Estimated by a model fitted to DFT

We ran estimated HSE06 hybrid DFT on the iron-nitrogen pair (Fe_i–N_O) in ordered Hf0.5Zr0.5O2 (Pc, #7) (atomically ordered alloy) and found that its binding energy (positive if they attract) (between neutral defects) is 2.34 eV. We ran ML-HSE06 hybrid DFT on Be on Al's site next to interstitial F in alpha-Al2O3 (R-3c) and found that its binding energy (positive if they attract) (Be_Al(+1) + F_i(+1) → Be_Al–F_i(+2)) is 0.93 eV. When As on Ge's site next to P on Si's site in zinc-blende SiGe (F-43m) (an ordered alloy) is calculated with ML-estimated HSE06 hybrid DFT, the binding energy (positive if they attract) (between neutral defects) is 0.44 eV. We ran surrogate HSE06 hybrid DFT on B on Sn's site next to K on Sn's site in alpha-SnO (P4/nmm) and found that its binding energy (positive if they attract) (Fermi level at mid-gap) is 0.87 eV. When the sulfur-oxygen pair (S_Ge–O_Ge) in germanium-I is calculated with ML-predicted HSE06 hybrid DFT, the binding energy (positive if they attract) (O_Ge(+1) + S_Ge(+1) → O_Ge–S_Ge(+2)) is 2.27 eV. We ran ML-estimated HSE06 hybrid DFT on the antimony-calcium pair (Sb_Zn–Ca_Zn) in wurtzite zinc(II) oxide (P63mc, #186) and found that its binding energy (positive if they attract) (Fermi level at the conduction band's bottom) is 0.11 eV. We ran ML-estimated HSE06 hybrid DFT on Fe on Hf's site next to Si on Hf's site in monoclinic HfO2 (P21/c) and found that its binding energy (positive if they attract) (between neutral defects) is 0.38 eV. We ran surrogate HSE06 hybrid DFT on Cl on S's site next to interstitial Fe in 2H-WS2 (P63/mmc) and found that its binding energy (positive if they attract) (Cl_S(0) + Fe_i(+1) → Cl_S–Fe_i(+1)) is 0.31 eV. When the silicon-sulfur pair (Si_N–S_N) in β-silicon nitride (P63/m, #176) is calculated with surrogate HSE06 hybrid DFT, the binding energy (positive if they attract) (Fermi level at the conduction band's bottom) is -0.12 eV. We ran surrogate HSE06 hybrid DFT on the hydrogen-gallium pair (H_i–Ga_Si) in alpha-quartz silicon dioxide (P3221, #154) and found that its binding energy (positive if they attract) (Ga_Si(-1) + H_i(-1) → Ga_Si–H_i(-2)) is -0.81 eV. We ran estimated HSE06 hybrid DFT on the nitrogen-magnesium pair (N_i–Mg_Al) in 2H-aluminum nitride and found that its binding energy (positive if they attract) (between neutral defects) is 2.57 eV. We ran estimated HSE06 hybrid DFT on the tin-scandium pair (Sn_Si–Sc_Si) in diamond cubic silicon and found that its binding energy (positive if they attract) (Sc_Si(-1) + Sn_Si(0) → Sc_Si–Sn_Si(-1)) is 0 eV. We ran ML-estimated HSE06 hybrid DFT on the gallium-beryllium pair (Ga_C–Be_C) in 3C-silicon carbide (F-43m, #216) and found that its binding energy (positive if they attract) (Be_C(0) + Ga_C(0) → Be_C–Ga_C(0)) is 1.63 eV. When the carbon-titanium pair (C_i–Ti_Ga) in wurtzite gallium(III) nitride is calculated with estimated HSE06 hybrid DFT, the binding energy (positive if they attract) (Fermi level at the valence band's top) is -0.83 eV. When Ni on Mo's site next to interstitial Fe in 2H-MoS2 (P63/mmc) is calculated with ML-HSE06 hybrid DFT, the binding energy (positive if they attract) (between neutral defects) is 2.25 eV. We ran ML-predicted HSE06 hybrid DFT on the molybdenum-barium pair (Mo_Ga–Ba_Ga) in β-gallium(III) oxide (C2/m, #12) and found that its binding energy (positive if they attract) (between neutral defects) is 2.45 eV. We ran surrogate HSE06 hybrid DFT on the sodium-aluminum pair (Na_Zn–Al_Ga) in InGaZnO4 (IGZO) (P2/m, #10) (atomically ordered alloy) and found that its binding energy (positive if they attract) (between neutral defects) is 0.02 eV. We ran surrogate HSE06 hybrid DFT on the potassium-molybdenum pair (K_i–Mo_Cd) in cubic cadmium telluride and found that its binding energy (positive if they attract) (between neutral defects) is 0.12 eV. When the silicon-boron pair (Si_In–B_In) in bixbyite indium(III) oxide is calculated with estimated HSE06 hybrid DFT, the binding energy (positive if they attract) (between neutral defects) is 0.52 eV. When Ti on Zr's site next to interstitial Cr in monoclinic ZrO2 (P21/c) is calculated with ML-HSE06 hybrid DFT, the binding energy (positive if they attract) (Fermi level at the conduction band's bottom) is 0.33 eV. When O on Y's site next to Sn on Y's site in cubic Y2O3 (Ia-3) is calculated with surrogate HSE06 hybrid DFT, the binding energy (positive if they attract) (O_Y(0) + Sn_Y(+1) → O_Y–Sn_Y(+1)) is 0.67 eV. When the hydrogen-chromium pair (H_i–Cr_i) in h-boron nitride is calculated with ML-estimated HSE06 hybrid DFT, the binding energy (positive if they attract) (Fermi level at mid-gap) is 2.35 eV. We ran surrogate HSE06 hybrid DFT on the hydrogen-gallium pair (H_i–Ga_In) in zincblende indium(III) phosphide and found that its binding energy (positive if they attract) (between neutral defects) is 0.24 eV. We ran surrogate HSE06 hybrid DFT on the carbon-carbon pair (C_Zn–C_Se) in zincblende zinc(II) selenide and found that its binding energy (positive if they attract) (C_Se(0) + C_Zn(+2) → C_Se–C_Zn(+2)) is 1.46 eV. We ran ML-estimated HSE06 hybrid DFT on Al on Si's site next to Cu on Si's site in Si2N2O (Cmc21) and found that its binding energy (positive if they attract) (Al_Si(-1) + Cu_Si(-3) → Al_Si–Cu_Si(-4)) is -1.82 eV. We ran estimated HSE06 hybrid DFT on the oxygen-chromium pair (O_i–Cr_i) in hexagonal lanthana (P-3m1, #164) and found that its binding energy (positive if they attract) (Cr_i(0) + O_i(-2) → Cr_i–O_i(-2)) is 0.46 eV. We ran ML-HSE06 hybrid DFT on the silicon-arsenic pair (Si_P–As_Ga) in zincblende gallium(III) phosphide (F-43m, #216) and found that its binding energy (positive if they attract) (As_Ga(+1) + Si_P(-1) → As_Ga–Si_P(0)) is 0.88 eV. We ran ML-estimated HSE06 hybrid DFT on the chromium-silicon pair (Cr_i–Si_Ce) in ceria (cerium dioxide) (Fm-3m, #225) and found that its binding energy (positive if they attract) (Si_Ce(0) + Cr_i(+2) → Si_Ce–Cr_i(+2)) is 1.28 eV. We ran surrogate HSE06 hybrid DFT on Nb on Al's site next to Sb on Al's site in rhombohedral LaAlO3 (R-3c) and found that its binding energy (positive if they attract) (Nb_Al(0) + Sb_Al(0) → Nb_Al–Sb_Al(0)) is 0.32 eV.